# Values estimated by a neural network for possibly hypothetical materials

1. Mg2Er on H-terminated diamond(111): ML-r²SCAN with HSE06 band edges (remark: this method failed a lab check; 4f levels left out) electron barrier 4.51 eV
2. WNi4 contact on Si(110), with segregated As: ML-r²SCAN with HSE06 band edges (remark: this method failed a lab check) electron barrier 0.44 eV
3. YCu2 contact on AlSb(001): ML-r²SCAN with HSE06 band edges (remark: this method failed a lab check) electron barrier 0.64 eV
4. Pd3B contact on O-terminated diamond(001): ML-r²SCAN with HSE06 band edges (remark: this method failed a lab check) electron barrier 2.83 eV
5. RhGe contact on AlSb(110): ML-r²SCAN with HSE06 band edges (remark: this method failed a lab check) electron barrier 0.96 eV
6. TiCu contact on diamond(110): ML-r²SCAN with HSE06 band edges (remark: this method failed a lab check) electron barrier 4.34 eV
7. V3Si contact on AlN(000-1): ML-r²SCAN with HSE06 band edges (remark: this method failed a lab check) electron barrier 2.29 eV
8. ZrPd3 contact on β-Ga2O3(001): ML-r²SCAN with HSE06 band edges (remark: this method failed a lab check) electron barrier 0.27 eV